Estimated by a model fitted to DFT

[ML-estimated HSE06] polar orthorhombic HfO2 in Pca21, complex of a titanium atom occupying a hafnium site and substitutional tungsten on the hafnium sublattice: stabilization energy of the pair in Ti_Hf(0) + W_Hf(0) → Ti_Hf–W_Hf(0) = 0.13 eV
[ML-HSE06] 2H-WSe2 in P63/mmc, nearest-neighbor pair of a Be atom at an interstitial site and Hf replacing a W atom: binding energy with the Fermi level at the conduction band's bottom = 1.18 eV
[ML-predicted HSE06] diamond cubic Si in Fd-3m, Na interstitial as a nearest neighbour of one N atom in an interstitial position: binding energy (positive if they attract) (between neutral defects) = 1.48 eV
[ML-predicted r2SCAN] Al2O3 in C2/m, Ta_int in the +5 charge state, θ-phase: long-range migration barrier = 2.23 eV
[ML-estimated HSE06] sinoite (Si2N2O), S substituting for N next to a single Sb atom replacing Si: reaction energy gain for S_N(+1) + Sb_Si(-1) → S_N–Sb_Si(0) = 1.75 eV
[ML-HSE06] bixbyite In2O3 in Ia-3, single N interstitial paired with Sc on the In sublattice at nearest-neighbour distance (remark: shallow levels aren't counted): 0/-1 transition level relative to the CBM (downward) = 0.3 eV
[ML-estimated HSE06] quartz (SiO2) in P3221, Hf_Si-Se_O complex: neutral binding energy = 0.08 eV
[estimated HSE06] β-Ga2O3 in C2/m, Li on Ga's site next to interstitial Cu: binding energy at E_F = mid-gap = 2.67 eV
[ML-HSE06] 4H-SiC, extra O atom between lattice sites directly beside the Be_C substitutional defect: binding energy when E_F lies at the valence band's top = 3.11 eV
[estimated HSE06] wurtzite ZnO, lithium replacing a zinc atom paired with a Zn_i interstitial: stabilization energy of the pair in Li_Zn(-1) + Zn_i(+2) → Li_Zn–Zn_i(+1) = 2.31 eV
[estimated HSE06] monoclinic ZrO2 in P21/c, C_O-Ni_Zr complex (remark: shallow levels aren't counted): +4/+2 level below the conduction band minimum = 2.73 eV
[estimated HSE06] rutile GeO2, Te occupying one O site with the Li interstitial as its nearest neighbour (remark: shallow levels aren't counted): +5/+3 level, VBM-referenced = 0.22 eV
[estimated HSE06] zinc-blende CdTe, complex of phosphorus in place of one tellurium atom and interstitial nitrogen: association energy for P_Te(-1) + N_i(+2) → P_Te–N_i(+1) = 1.48 eV
[ML-r2SCAN] GaN in P63mc, -1 state of substitutional As on the Ga sublattice diffusing with a Ga vacancy, wurtzite: migration barrier = 2.98 eV
[estimated HSE06] wurtzite BeO, Cl_O substitutional defect and substitutional F on the O site on neighbouring sites: binding energy for Cl_O(+1) + F_O(-1) → Cl_O–F_O(0) = 1.65 eV
[estimated HSE06] diamond, interstitial C next to interstitial F: binding energy (positive if they attract) (C_i(+1) + F_i(-1) + h⁺ → C_i–F_i(+1)) = 3.06 eV
[surrogate HSE06] CaF2 in Fm-3m, O_int in the +2 charge state, fluorite-type: migration enthalpy = 1.25 eV
[ML-estimated HSE06] cubic BN, Sn atom occupying a B site beside Si on the B site (remark: shallow levels aren't counted): energy of the +2/0 transition above the valence band top = 4.3 eV
[surrogate HSE06] zinc-blende BAs, S_As-V_As pair (remark: shallow levels aren't counted): +1/0 level relative to the VBM = 0.48 eV
[ML-estimated HSE06] Y2O3 in Ia-3, interstitial F diffusion, bixbyite, charge +1: rate-limiting migration barrier = 2.41 eV
[ML-predicted HSE06] cuprite Cu2O, interstitial C immediately neighbouring interstitial C: pair binding energy (C_i(+1) + C_i(+1) → C_i–C_i(+2)) = 2 eV
[ML-r2SCAN] ZnTe, vacancy-mediated Mn_Zn (V_Zn partner) [-2], zinc-blende: migration barrier = 1.32 eV
[surrogate r2SCAN] tetragonal SrTiO3, Ga substituting O and migrating via a O vacancy in charge state +1: energy barrier for diffusion (excluding formation) = 2.14 eV
[estimated HSE06] Hf0.5Zr0.5O2 in hafnia's polar orthorhombic form, with Hf and Zr in alternate (001) planes, complex of substitutional gallium on the oxygen sublattice and lanthanum substituting for hafnium (remark: shallow levels aren't counted): E(-2/-3) − E_VBM = 4.47 eV